# ML estimates for possibly hypothetical materials (not calculations)

compound & theory & remark & result \\
\hline
In$_x$Ga$_{1-x}$P (x = 0.9375)–Al$_{0.25}$Ga$_{0.75}$As$_{0.9375}$P$_{0.0625}$ heterointerface on Si(110) & ML-HSE06 + SOC & this method failed a lab check & conduction-band edge of Al$_{0.25}$Ga$_{0.75}$As$_{0.9375}$P$_{0.0625}$ above that of In$_{0.9375}$Ga$_{0.0625}$P 0.4 eV \\
Si$_{1-x}$Ge$_x$ (x = 0.375)–AlAs heterointerface on Si$_{0.5}$Ge$_{0.5}$(110) & ML-HSE06 + SOC & this method failed a lab check & conduction-band edge of AlAs above that of Si$_{0.625}$Ge$_{0.375}$ 0.0 eV \\
In0.8125Ga0.1875As/InAs0.5625P0.4375 on InP(001) & ML-HSE06 + SOC & this method failed a lab check & conduction-band edge of InAs$_{0.5625}$P$_{0.4375}$ above that of In$_{0.8125}$Ga$_{0.1875}$As 0.2 eV \\
In$_x$Al$_{1-x}$P (x = 0.8125)–Zn$_x$Cd$_{1-x}$Se (x = 0.3125) heterointerface on GaAs(001) & ML-HSE06 + SOC & this method failed a lab check & conduction-band edge of Zn$_{0.3125}$Cd$_{0.6875}$Se above that of In$_{0.8125}$Al$_{0.1875}$P -0.6 eV \\
Si0.84375Ge0.15625/Si0.15625Ge0.84375 on GaP(110) & ML-HSE06 + SOC & this method failed a lab check & conduction-band edge of Si$_{0.15625}$Ge$_{0.84375}$ above that of Si$_{0.84375}$Ge$_{0.15625}$ 0.0 eV \\
In$_{0.375}$Al$_{0.625}$As$_{0.375}$Sb$_{0.625}$–In$_{0.9375}$Al$_{0.0625}$As$_{0.625}$P$_{0.375}$ heterointerface on GaSb(001) & ML-HSE06 + SOC & this method failed a lab check & conduction-band edge of In$_{0.9375}$Al$_{0.0625}$As$_{0.625}$P$_{0.375}$ above that of In$_{0.375}$Al$_{0.625}$As$_{0.375}$Sb$_{0.625}$ -0.9 eV \\
InP/In0.25Ga0.75Sb on In0.75Al0.25As(001) & ML-HSE06 + SOC & this method failed a lab check & conduction-band edge of In$_{0.25}$Ga$_{0.75}$Sb above that of InP 0.4 eV \\
In$_x$Ga$_{1-x}$As (x = 0.9375)–Zn$_{0.4375}$Cd$_{0.3125}$Mg$_{0.25}$S$_{0.125}$Se$_{0.875}$ heterointerface on InP(001) & ML-HSE06 + SOC & this method failed a lab check & conduction-band edge of Zn$_{0.4375}$Cd$_{0.3125}$Mg$_{0.25}$S$_{0.125}$Se$_{0.875}$ above that of In$_{0.9375}$Ga$_{0.0625}$As 0.7 eV \\
Ge–Al$_{0.1875}$Ga$_{0.8125}$P$_{0.5625}$Sb$_{0.4375}$ heterointerface on Ge(110) & ML-HSE06 + SOC & this method failed a lab check & conduction-band edge of Al$_{0.1875}$Ga$_{0.8125}$P$_{0.5625}$Sb$_{0.4375}$ above that of Ge 0.1 eV \\
AlAs$_{1-x}$P$_x$ (x = 0.125)–Al$_x$Ga$_{1-x}$As (x = 0.625) heterointerface on InP(001) & ML-HSE06 + SOC & this method failed a lab check & conduction-band edge of Al$_{0.625}$Ga$_{0.375}$As above that of AlAs$_{0.875}$P$_{0.125}$ 0.2 eV \\
Al0.375Ga0.625As/In0.3125Al0.125Ga0.5625P on GaAs(001) & ML-HSE06 + SOC & this method failed a lab check & conduction-band edge of In$_{0.3125}$Al$_{0.125}$Ga$_{0.5625}$P above that of Al$_{0.375}$Ga$_{0.625}$As 0.0 eV \\
AlAs$_{1-x}$Sb$_x$ (x = 0.4375)–In$_{0.8125}$Al$_{0.1875}$As$_{0.3125}$P$_{0.6875}$ heterointerface on AlAs$_{0.5625}$Sb$_{0.4375}$(110) & ML-HSE06 + SOC & this method failed a lab check & conduction-band edge of In$_{0.8125}$Al$_{0.1875}$As$_{0.3125}$P$_{0.6875}$ above that of AlAs$_{0.5625}$Sb$_{0.4375}$ -0.5 eV \\
Al$_x$Ga$_{1-x}$P (x = 0.875)–AlAs$_{1-x}$P$_x$ (x = 0.8125) heterointerface on GaP(001) & ML-HSE06 + SOC & this method failed a lab check & conduction-band edge of AlAs$_{0.1875}$P$_{0.8125}$ above that of Al$_{0.875}$Ga$_{0.125}$P -0.1 eV \\
ZnSe$_{1-x}$Te$_x$ (x = 0.25)–Al$_x$Ga$_{1-x}$As (x = 0.25) heterointerface on Zn$_{0.25}$Cd$_{0.75}$Se(001) & ML-HSE06 + SOC & this method failed a lab check & conduction-band edge of Al$_{0.25}$Ga$_{0.75}$As above that of ZnSe$_{0.75}$Te$_{0.25}$ -0.2 eV \\
Si$_{1-x}$Ge$_x$ (x = 0.34375)–Al$_x$Ga$_{1-x}$As (x = 0.125) heterointerface on In$_{0.1875}$Ga$_{0.8125}$As(110) & ML-HSE06 + SOC & this method failed a lab check & conduction-band edge of Al$_{0.125}$Ga$_{0.875}$As above that of Si$_{0.65625}$Ge$_{0.34375}$ 0.2 eV \\
In$_{0.3125}$Al$_{0.6875}$As$_{0.5}$P$_{0.5}$–GaAs heterointerface on GaAs(001) & ML-HSE06 + SOC & this method failed a lab check & conduction-band edge of GaAs above that of In$_{0.3125}$Al$_{0.6875}$As$_{0.5}$P$_{0.5}$ -0.1 eV \\
In0.3125Ga0.6875As/GaAs0.6875P0.3125 on Al0.375Ga0.625P(001) & ML-HSE06 + SOC & this method failed a lab check & conduction-band edge of GaAs$_{0.6875}$P$_{0.3125}$ above that of In$_{0.3125}$Ga$_{0.6875}$As 0.4 eV \\
CdS$_{1-x}$Te$_x$ (x = 0.8125)–CdTe heterointerface on Cd$_{0.375}$Mg$_{0.625}$Te(001) & ML-HSE06 + SOC & this method failed a lab check & conduction-band edge of CdTe above that of CdS$_{0.1875}$Te$_{0.8125}$ 0.2 eV \\
In$_x$Ga$_{1-x}$As (x = 0.9375)–In$_{0.3125}$Al$_{0.6875}$As$_{0.8125}$Sb$_{0.1875}$ heterointerface on GaAs(001) & ML-HSE06 + SOC & this method failed a lab check & conduction-band edge of In$_{0.3125}$Al$_{0.6875}$As$_{0.8125}$Sb$_{0.1875}$ above that of In$_{0.9375}$Ga$_{0.0625}$As 0.8 eV \\
In$_{0.0625}$Al$_{0.0625}$Ga$_{0.875}$N–In$_x$Al$_{1-x}$N (x = 0.1875) heterointerface on Al$_{0.1875}$Ga$_{0.8125}$N(10$\bar{1}$0) & ML-HSE06 + SOC & this method failed a lab check & conduction-band edge of In$_{0.1875}$Al$_{0.8125}$N above that of In$_{0.0625}$Al$_{0.0625}$Ga$_{0.875}$N 0.3 eV \\
Al$_x$Ga$_{1-x}$Sb (x = 0.125)–Zn$_x$Cd$_{1-x}$Te (x = 0.9375) heterointerface on InAs(001) & ML-HSE06 + SOC & this method failed a lab check & conduction-band edge of Zn$_{0.9375}$Cd$_{0.0625}$Te above that of Al$_{0.125}$Ga$_{0.875}$Sb 0.4 eV \\
In$_{0.625}$Al$_{0.375}$As$_{0.9375}$Sb$_{0.0625}$–Zn$_{0.125}$Mg$_{0.875}$S$_{0.375}$Se$_{0.625}$ heterointerface on InAs(001) & ML-HSE06 + SOC & this method failed a lab check & conduction-band edge of Zn$_{0.125}$Mg$_{0.875}$S$_{0.375}$Se$_{0.625}$ above that of In$_{0.625}$Al$_{0.375}$As$_{0.9375}$Sb$_{0.0625}$ 0.7 eV \\
Al$_{0.75}$Ga$_{0.25}$As$_{0.8125}$Sb$_{0.1875}$–Al$_x$Ga$_{1-x}$As (x = 0.625) heterointerface on InP(001) & ML-HSE06 + SOC & this method failed a lab check & conduction-band edge of Al$_{0.625}$Ga$_{0.375}$As above that of Al$_{0.75}$Ga$_{0.25}$As$_{0.8125}$Sb$_{0.1875}$ 0.0 eV \\
InP–Ga$_{0.25}$Al$_{0.75}$As$_{0.8125}$Sb$_{0.1875}$ heterointerface on GaSb(001) & ML-HSE06 + SOC & this method failed a lab check & conduction-band edge of Ga$_{0.25}$Al$_{0.75}$As$_{0.8125}$Sb$_{0.1875}$ above that of InP 0.4 eV \\
GaAs0.25Sb0.75/In0.9375Al0.0625P0.6875Sb0.3125 on In0.25Al0.75Sb(001) & ML-HSE06 + SOC & this method failed a lab check & conduction-band edge of In$_{0.9375}$Al$_{0.0625}$P$_{0.6875}$Sb$_{0.3125}$ above that of GaAs$_{0.25}$Sb$_{0.75}$ 0.0 eV \\
In0.3125Al0.3125Ga0.375P/In0.25Al0.5625Ga0.1875As on InAs(001) & ML-HSE06 + SOC & this method failed a lab check & conduction-band edge of In$_{0.25}$Al$_{0.5625}$Ga$_{0.1875}$As above that of In$_{0.3125}$Al$_{0.3125}$Ga$_{0.375}$P 0.1 eV \\
Zn$_x$Cd$_{1-x}$S (x = 0.5)–In$_{0.5625}$Al$_{0.4375}$As$_{0.9375}$P$_{0.0625}$ heterointerface on GaAs(001) & ML-HSE06 + SOC & this method failed a lab check & conduction-band edge of In$_{0.5625}$Al$_{0.4375}$As$_{0.9375}$P$_{0.0625}$ above that of Zn$_{0.5}$Cd$_{0.5}$S 0.3 eV \\
AlAs0.125Sb0.875/Al0.375Ga0.625Sb on GaSb(110) & ML-HSE06 + SOC & this method failed a lab check & conduction-band edge of Al$_{0.375}$Ga$_{0.625}$Sb above that of AlAs$_{0.125}$Sb$_{0.875}$ -0.1 eV \\
In$_{0.5}$Al$_{0.125}$Ga$_{0.375}$As–Hg$_x$Mg$_{1-x}$Se (x = 0.625) heterointerface on InP(001) & ML-HSE06 + SOC & this method failed a lab check & conduction-band edge of Hg$_{0.625}$Mg$_{0.375}$Se above that of In$_{0.5}$Al$_{0.125}$Ga$_{0.375}$As -0.4 eV \\
In0.25Ga0.75Sb/InAs0.5P0.5 on GaSb(001) & ML-HSE06 + SOC & this method failed a lab check & conduction-band edge of InAs$_{0.5}$P$_{0.5}$ above that of In$_{0.25}$Ga$_{0.75}$Sb -0.5 eV \\
In$_x$Ga$_{1-x}$As (x = 0.5)–Zn$_x$Cd$_{1-x}$Se (x = 0.625) heterointerface on InP(001) & ML-HSE06 + SOC & this method failed a lab check & conduction-band edge of Zn$_{0.625}$Cd$_{0.375}$Se above that of In$_{0.5}$Ga$_{0.5}$As 0.3 eV \\
AlSb–Hg$_{0.4375}$Zn$_{0.1875}$Mg$_{0.375}$Se heterointerface on InP(001) & ML-HSE06 + SOC & this method failed a lab check & conduction-band edge of Hg$_{0.4375}$Zn$_{0.1875}$Mg$_{0.375}$Se above that of AlSb -1.0 eV \\